Surrogate-model predictions

Q: What does ML-estimated HSE give for the V(N)-V(N) complex in w-AlN (remark: shallow levels aren't counted)?
A: The (+4/+3) charge transition level above the VBM is 0.56 eV.

Task: estimate the ML-predicted HSE result for the Ag(Zr)-N(O) complex in monoclinic O2Zr [P2_1/c, #14].
Answer: binding energy (Ag(Zr) (q = -1) + N(O) (q = +2) → (Ag(Zr)-N(O)) (q = +1), positive if bound) 3.12 eV

Task: estimate the surrogate r²SCAN result for Se(i) migration in zircon-type O4SiZr [I4_1/amd, #141] (q = 0).
Answer: migration barrier 0.39 eV

Task: estimate the surrogate HSE result for the Y(Si)-Si(i) complex in c-Si (remark: shallow levels aren't counted).
Answer: (+1/−1) charge transition level above the VBM 1.14 eV